# Values estimated by a neural network

Formula & Theory & Remark & Estimated optical band gap (Tauc) [eV] \\
\hline
non-crystalline Si₂₈.₆Al₇.₁O₅₇.₂N₇.₁ & ML-r2SCAN with HSE06's shift & a learned potential made the glass; this method failed a lab check & 6.28 \\
non-crystalline Se-Ge-In (33 at.% Ge and 6 at.% In, balance Se) & ML-r2SCAN with HSE06's shift & a learned potential made the glass; this method failed a lab check & 1.36 \\
non-crystalline Si₃₂.₅Nb₂.₁O₅₅.₆N₉.₈ & ML-r2SCAN with HSE06's shift & a learned potential made the glass; this method failed a lab check & 4.34 \\
non-crystalline Se-Te-As (22 at.% Te and 11 at.% As, balance Se) & ML-r2SCAN with HSE06's shift & a learned potential made the glass; this method failed a lab check & 1.02 \\
amorphous Ge22Se8In54S16 & ML-r2SCAN with HSE06's shift & a learned potential made the glass; this method failed a lab check & 0.33 \\
non-crystalline magnesium hafnium tantalum oxide (Mg₀.₄₁Hf₀.₃₄Ta₀.₂₅O₁.₇₁₅) & ML-r2SCAN with HSE06's shift & a learned potential made the glass; this method failed a lab check & 5.11 \\
non-crystalline Si₁₉.₆Al₉.₆B₅.₄Ti₃.₈O₄₆.₂N₁₅.₄ & ML-r2SCAN with HSE06's shift & a learned potential made the glass; this method failed a lab check & 3.92 \\
non-crystalline Bi-Se-Te-As (28 at.% Se, 10 at.% Te and 9 at.% As, balance Bi) & ML-r2SCAN with HSE06's shift & a learned potential made the glass; this method failed a lab check & 0.77 \\
amorphous Y61La24Sn15 oxide & ML-r2SCAN with HSE06's shift & a learned potential made the glass; this method failed a lab check & 4.53 \\
amorphous Co49Si38Al13 oxide & ML-r2SCAN with HSE06's shift & a learned potential made the glass; this method failed a lab check & 4.26 \\
amorphous B38Si32Al30 oxynitride with 18% N & ML-r2SCAN with HSE06's shift & a learned potential made the glass; this method failed a lab check & 5.84 \\
non-crystalline La-doped Al₂O₃ (6 cation % La) & ML-r2SCAN with HSE06's shift & a learned potential made the glass; this method failed a lab check & 6.22 \\
non-crystalline Ga-Li-O (cation ratio Ga:Li = 88:12) & ML-r2SCAN with HSE06's shift & a learned potential made the glass; this method failed a lab check & 3.40 \\
non-crystalline tin germanium gallium aluminum oxide (Sn₀.₅₆Ge₀.₂₃Ga₀.₁₁Al₀.₁O₁.₈₉₅) & ML-r2SCAN with HSE06's shift & a learned potential made the glass; this method failed a lab check & 2.70 \\
amorphous Zr81La11Ta8 oxide & ML-r2SCAN with HSE06's shift & a learned potential made the glass; this method failed a lab check & 5.04 \\
non-crystalline S-As-Sb (24 at.% As and 4 at.% Sb, balance S) & ML-r2SCAN with HSE06's shift & a learned potential made the glass; this method failed a lab check & 2.07 \\
amorphous Mo45Hf25Zr24Y6 oxide & ML-r2SCAN with HSE06's shift & a learned potential made the glass; this method failed a lab check & 4.05 \\
non-crystalline Al-Nb-O (cation ratio Al:Nb = 93:7) & ML-r2SCAN with HSE06's shift & a learned potential made the glass; this method failed a lab check & 4.57 \\
non-crystalline aluminum zirconium bismuth oxide (Al₀.₄₄Zr₀.₃₉Bi₀.₁₇O₁.₆₉₅) & ML-r2SCAN with HSE06's shift & a learned potential made the glass; this method failed a lab check & 4.36 \\
non-crystalline zirconium hafnium barium oxide (Zr₀.₇₃Hf₀.₁₇Ba₀.₁O₁.₉) & ML-r2SCAN with HSE06's shift & a learned potential made the glass; this method failed a lab check & 5.19 \\
amorphous Ti57Ba43 oxide & ML-r2SCAN with HSE06's shift & a learned potential made the glass; this method failed a lab check & 4.62 \\
non-crystalline Te-Ge-Se-Sb (16 at.% Ge, 5 at.% Se and 2 at.% Sb, balance Te) & ML-r2SCAN with HSE06's shift & a learned potential made the glass; this method failed a lab check & 0.62 \\
non-crystalline Al₁₈Ti₁₄.₄Si₇.₆O₃₇.₈N₂₂.₂ & ML-r2SCAN with HSE06's shift & a learned potential made the glass; this method failed a lab check & 3.52 \\
non-crystalline Te-Se-Si (30 at.% Se and 3 at.% Si, balance Te) & ML-r2SCAN with HSE06's shift & a learned potential made the glass; this method failed a lab check & 0.61 \\
non-crystalline Sb-S-Te (33 at.% S and 21 at.% Te, balance Sb) & ML-r2SCAN with HSE06's shift & a learned potential made the glass; this method failed a lab check & 0.88 \\
non-crystalline Se-Ge-In (38 at.% Ge and 18 at.% In, balance Se) & ML-r2SCAN with HSE06's shift & a learned potential made the glass; this method failed a lab check & 0.51 \\
non-crystalline Ti-La-Nb-O (cation ratio Ti:La:Nb = 76:15:9) & ML-r2SCAN with HSE06's shift & a learned potential made the glass; this method failed a lab check & 4.13 \\
non-crystalline Zr-Mg-O (cation ratio Zr:Mg = 80:20) & ML-r2SCAN with HSE06's shift & a learned potential made the glass; this method failed a lab check & 5.19 \\
amorphous Mg47Si26Hf18Fe9 oxide & ML-r2SCAN with HSE06's shift & a learned potential made the glass; this method failed a lab check & 4.98 \\
non-crystalline Te-Ge-La-S (35 at.% Ge, 9 at.% La and 7 at.% S, balance Te) & ML-r2SCAN with HSE06's shift & a learned potential made the glass; this method failed a lab check & 0.63 \\
non-crystalline lanthanum tantalum aluminum oxide (La₀.₅₂Ta₀.₄₂Al₀.₀₆O₁.₉₂) & ML-r2SCAN with HSE06's shift & a learned potential made the glass; this method failed a lab check & 5.14 \\
amorphous Ti71Y29 oxynitride with 43% N & ML-r2SCAN with HSE06's shift & a learned potential made the glass; this method failed a lab check & 3.13 \\